Estimates from a network trained on simulations:

ML-r²SCAN run on PbAg(SO4)2 (space group No. 2), at T = 300 K finished: phonon thermal conductivity of the isotopically pure crystal = 0.93 W m⁻¹ K⁻¹
ML-r²SCAN run on Be in the Au matrix (T = 700 K) finished: free energy change per solute atom on segregation from the bulk to grain boundaries = -0.52 eV
ML-r²SCAN run on Li3Sc4Zn7Ni3 (space group No. 59) finished: formation enthalpy = -0.33 eV/atom
ML-r²SCAN run on Hf3N4 (space group No. 220), neutral V_N, N-rich growth conditions finished: E_f = 3.38 eV
ML-r²SCAN run on K3Rb4Bi3Au2 (space group P312), at 300 K finished: phonon thermal conductivity of the isotopically pure crystal = 0.34 W m⁻¹ K⁻¹
ML-r²SCAN run on LaZnPO (space group No. 166) finished: static ε_r = 18.9
an ML model of a learned potential run on amorphous Ir45Mg38Sc11Sr6 oxide finished: mass density ρ_m = 4.99 g/cm^3
ML-r2SCAN+rVV10 run on AgBiSnS4 (space group No. 74) finished: bulk elastic modulus = 66 GPa
ML-HSE run on Mo2Sb2O11 (space group No. 166) finished: ion-clamped dielectric constant = 3.61
ML-r2SCAN+rVV10 run on tetragonal Ti2N (210)/monoclinic Y2SiO5 (10-1) junction (remark: this method failed a lab check) finished: ideal work of separation (W_sep) = 1.90 J/m²
ML-HSE run on filled skutterudite UFe4P12, Zn_P (remark: further charges may be stable) finished: ε(0/−) − E_v = 0.24 eV
ML-r2SCAN+D3 run on Ga23As7Ge15Se55 glass (remark: a learned potential made the glass) finished: formation energy per atom = -0.38 eV/atom
ML-r²SCAN run on amorphous Mg61Si17Ta12Al10 oxide (remark: a learned potential made the glass) finished: predicted band gap (tail states included) = 4.06 eV
ML-HSE06 with spin–orbit coupling run on Ge/In0.25Al0.5625Ga0.1875As on GaAs(001) (remark: this method failed a lab check) finished: valence band discontinuity ΔE_v (positive if higher in Ge) = 0.80 eV
ML-r2SCAN+rVV10 run on Ag2CdIn2S5 (space group No. 122) (remark: without LO-TO splitting) finished: highest phonon wavenumber at q = 0 (without LO–TO splitting) = 337 cm-1
ML-r2SCAN+rVV10 run on TiSe2/single-layer BiOCl contact finished: ideal work of separation (unrelaxed) = 0.22 J/m²
ML-r2SCAN+rVV10 run on Pb (111)/single-layer GaTe contact finished: ideal work of separation (unrelaxed) = 0.33 J/m²
ML-r2SCAN+rVV10 with HSE06 band edges run on As2TeS2 (space group No. 34), Se_As, defect formation energy minimized over growth conditions (remark: further charges may be stable) finished: defect formation energy at mid-gap = 0.99 eV
ML-HSE06 with spin–orbit coupling run on GaAs0.25P0.75/Si0.3125Ge0.6875 on Ge(110) (remark: this method failed a lab check) finished: conduction band discontinuity ΔE_c (positive if higher in Si0.3125Ge0.6875) = -0.21 eV
ML-HSE06 with spin–orbit coupling run on ZnS1−xTex (x = 0.75)–In0.9375Al0.0625As0.75Sb0.25 heterointerface on a (110) InAs substrate (remark: this method failed a lab check) finished: conduction band discontinuity ΔE_c (positive if higher in In0.9375Al0.0625As0.75Sb0.25) = -0.82 eV
ML-r2SCAN and r2SCAN+rVV10 run on Zn3Se2S (space group No. 9) finished: static ε_r = 9.2
ML-r2SCAN+rVV10 with HSE06 band edges run on Fe (110) in contact with LaOBr (001) finished: electron injection barrier = 1.29 eV
ML-r²SCAN run on NiSi2/AlP (110) Schottky contact finished: specific interface energy γ_i = 1.02 J/m²
ML-r2SCAN+U run on GeV2MoO10(010) slab (space group No. 2), from the bulk band edges finished: E_vac − E_VBM = 8.77 eV